{"formula": "SnZn5O6", "sg": "C2/m", "xc": "ML-HSE", "predicted band gap [eV]": 1.36}
{"formula": "TiTaLa8B8", "sg": "C2/m, No. 12", "xc": "ML-r²SCAN", "predicted band gap [eV]": 0.00}
{"formula": "PtGaZr4", "sg": "I422, No. 97", "xc": "ML-r²SCAN", "plasma frequency [eV]": 2.92}
{"formula": "MgSiSe3", "sg": "R-3", "xc": "ML-r²SCAN", "B_0 [GPa]": 30.9}
{"formula": "largely disordered CrBa–amorphous Al2O3 interface", "xc": "ML-r²SCAN", "remark": "a learned potential made the glass; this method failed a lab check", "eWF [eV]": 3.19}
{"formula": "WTiN2", "sg": "P4/mmm, No. 123", "xc": "ML-r²SCAN+U", "rigidity modulus [GPa]": 130}
{"formula": "AgCoZr4", "sg": "P4/mcc, No. 124", "xc": "ML-r²SCAN", "rigidity modulus [GPa]": 18.7}
{"formula": "CaCr2As2", "sg": "I4/mmm", "xc": "ML-r²SCAN", "average linear thermal expansivity at room temperature [ppm/K]": 16.5}